A fitted model's guesses.

ML-r²SCAN predicts that barium silicofluoride (P2_1/c) has a shear modulus μ of 24 GPa.
ML-r²SCAN predicts that InCrS3 (Pnma) has a shear modulus μ of 19 GPa.
ML-r²SCAN gives Cd4ClH8Li2MnO16 (P-1) a shear modulus μ of 14 GPa.
ML-r²SCAN+rVV10 predicts that Mg4Zn3 (R-3) has a shear modulus μ of 24 GPa.
ML-r²SCAN gives AgCa2Cu3In4 (P-4m2) a shear modulus μ of 18 GPa.
ML-r²SCAN gives ordered Mg2.5Zn0.5Fe2 (P4bm) a shear modulus μ of 37 GPa.
ML-r²SCAN gives In2Mg6N (P4/mmm) a shear modulus μ of 35 GPa.
ML-r²SCAN predicts that CaIr2Zr (P4/mmm) has a shear modulus μ of 58 GPa.
ML-r²SCAN gives Mn2Na2O6Zn (C2/m) a shear modulus μ of 62 GPa.
ML-r²SCAN+rVV10 predicts that S2TlY (R-3m) has a shear modulus μ of 29 GPa.
ML-r²SCAN predicts that Cs3HS2O8 (C2/m) has a shear modulus μ of 10 GPa.
ML-r²SCAN predicts that SiTe4Tl2 (P2_1/c) has a shear modulus μ of 6 GPa.
ML-r²SCAN gives Au2Fe3Hf6V3 (P4/mmm) a shear modulus μ of 59 GPa.
ML-r²SCAN+rVV10 gives As3CoMo (R-3) a shear modulus μ of 94 GPa.
ML-r²SCAN+rVV10 gives Cs6Na3SbTa2Te12 (P-1) a shear modulus μ of 5 GPa.
ML-r²SCAN+rVV10 predicts that HgRb2Se (Fm-3m) has a shear modulus μ of 11 GPa.
ML-r²SCAN gives Ba4Ca2N7SrV3 (Pm) a shear modulus μ of 21 GPa.
ML-r²SCAN gives C3Nb4O2 (C2/m) a shear modulus μ of 128 GPa.
ML-r²SCAN gives LuBO3 (P31) a shear modulus μ of 88 GPa.
ML-r²SCAN predicts that Sc2CuCo (P4/mmm) has a shear modulus μ of 53 GPa.
ML-r²SCAN gives Ti4WRh3 (P4/mmm) a shear modulus μ of 50 GPa.
ML-r²SCAN gives seligmannite AsCuPbS3 a shear modulus μ of 17 GPa.
ML-r²SCAN predicts that InPt2Y2 (P4/mbm) has a shear modulus μ of 40 GPa.
ML-r²SCAN predicts that Co2ScTi3 (Pmc2_1) has a shear modulus μ of 40 GPa.
ML-r²SCAN+U gives K4Mn3NiO6Sb (Fdd2) a shear modulus μ of 22 GPa.
ML-r²SCAN gives AuMn6Ni2Pt2Zn2 (Immm) a shear modulus μ of 62 GPa.
ML-r²SCAN+rVV10 gives VMoTe2Cl6O3F7 (Pm) a shear modulus μ of 10 GPa.
ML-r²SCAN+rVV10 predicts that GePd3S12Sn2 (P4_2bc) has a shear modulus μ of 24 GPa.
ML-r²SCAN+rVV10 predicts that ordered MgTe0.25Se0.75 (P-6m2) has a shear modulus μ of 34 GPa.
ML-r²SCAN+rVV10 predicts that GeNbO6Sb (P3) has a shear modulus μ of 39 GPa.
ML-r²SCAN predicts that Cu35Mn4Ta (I4/m) has a shear modulus μ of 55 GPa.
ML-r²SCAN gives Ir3K2Sb3 (P6_3/mcm) a shear modulus μ of 24 GPa.